Machine-learning estimates, not calculations

With estimated r2SCAN+rVV10, we obtain for Fm-3m Al(100) on P63/mmc Ti3Al(0001) a work of interfacial separation of 3.43 J/m2. With estimated r2SCAN+rVV10, we obtain for a rhombohedral PdCoO2(0001)/tetragonal CuAu(001) stack a work of interfacial separation of 4.02 J/m2. Calculations on P63/mmc Ti(10-10) on P21/c La2Si2O7(001) with estimated r2SCAN+rVV10 (remark: this method failed a lab check: work of separation) yield a work of interfacial separation of 1.76 J/m2. Calculations on an orthorhombic InGaN2(100) [wurtzite (11-20)]/cubic Rb2Te(110) stack with estimated r2SCAN+rVV10 yield a work of interfacial separation of 0.66 J/m2. Calculations on a hexagonal Ru(10-10)/cubic Co(110) stack with estimated r2SCAN+rVV10 yield a work of interfacial separation of 4.27 J/m2. Calculations on P63/mmc BN(0001) on Fddd Sc2Se3(001) with estimated r2SCAN+rVV10 yield a work of interfacial separation of 0.28 J/m2. With estimated r2SCAN+rVV10, we obtain for an orthorhombic V2C(010)/hexagonal Ti2AlN(0001) stack a work of interfacial separation of 4.82 J/m2. Calculations on Pm-3m SmRh(111) on Pm-3m Ti3InN(111) with estimated r2SCAN+rVV10 yield a work of interfacial separation of 3.43 J/m2. With estimated r2SCAN+rVV10, we obtain for a cubic ScB12(110)/cubic ZrB12(110) stack a work of interfacial separation of 6.03 J/m2. With estimated r2SCAN+rVV10, we obtain for an orthorhombic ScGe(001)/tetragonal YB4(110) stack a work of interfacial separation of 3.14 J/m2. Calculations on a cubic TiIr3(110)/tetragonal Ti2N(110) stack with estimated r2SCAN+rVV10 yield a work of interfacial separation of 5.81 J/m2. Calculations on a tetragonal CuInTe2(110)/rhombohedral RbTbS2(10-14) stack with estimated r2SCAN+rVV10 yield a work of interfacial separation of 0.45 J/m2. Calculations on an orthorhombic Y3TaO7(100)/cubic TiPtGe(110) stack with estimated r2SCAN+rVV10 yield a work of interfacial separation of 1.93 J/m2. With estimated r2SCAN+rVV10, we obtain for a cubic NdPt2(110)/rhombohedral Ga2O3(01-12) stack (remark: this method failed a lab check: work of separation) a work of interfacial separation of 2.11 J/m2. Calculations on a film of Tl(0001) on Co2Si-structured Ni2Si(210) with estimated r2SCAN+rVV10 (remark: this method has passed no lab check, and failed one on pairs that react) yield a work of separation (WoS) of 1.64 J/m2. Calculations on a hexagonal Ru(0001)/rhombohedral Sb(0001) stack with estimated r2SCAN+rVV10 yield a work of interfacial separation of 1.93 J/m2. Calculations on a monoclinic Y2Si2O7(010)/orthorhombic CaSO4(001) stack with estimated r2SCAN+rVV10 yield a work of interfacial separation of 0.73 J/m2. Calculations on a cubic LiZn(100)/tetragonal FePt(001) stack with estimated r2SCAN+rVV10 yield a work of interfacial separation of 3.26 J/m2. With estimated r2SCAN+rVV10, we obtain for a cubic BaF2(111)/hexagonal MgTe(10-10) stack a work of interfacial separation of 0.81 J/m2. Calculations on an orthorhombic Mg2PN3(100)/orthorhombic BaGeO3(001) stack with estimated r2SCAN+rVV10 yield a work of interfacial separation of 1.16 J/m2. Calculations on an orthorhombic Cu2HgSiS4(010)/monoclinic Nb2O5(001) stack with estimated r2SCAN+rVV10 yield a work of interfacial separation of 0.48 J/m2. Calculations on a tetragonal Ti2N(111)/cubic LaCd(110) stack with estimated r2SCAN+rVV10 yield a work of interfacial separation of 2.51 J/m2. With estimated r2SCAN+rVV10, we obtain for a cubic ZrN(100)/hexagonal MgB2(10-10) stack a work of interfacial separation of 2.97 J/m2. Calculations on P63/mmc WSe2(0001) on Imma Ca3GeO(110) with estimated r2SCAN+rVV10 yield a work of interfacial separation of 0.71 J/m2.